Ti4MnCo3 (Im-3m) by ML-r²SCAN → bulk modulus 168 GPa
MnZnCo6AuN3 (P3m1) by ML-r²SCAN → bulk modulus 195 GPa
BaRh4Sn6 (I-42m, #121) by ML-r²SCAN → bulk modulus 107 GPa
Pt4Cu3Sn (P21/m) by ML-r²SCAN → bulk modulus 199 GPa
Cs3VBr6 (R-3c) by ML-r2SCAN+U+rVV10 → bulk modulus 15.0 GPa
La3Mn2N (Cmmm, #65) by ML-r²SCAN → bulk modulus 52 GPa
Ca2LaNi2 (C2/c, #15) by ML-r²SCAN → bulk modulus 37.5 GPa
YNbC4 (Pmmm, #47) by ML-r²SCAN → bulk modulus 185 GPa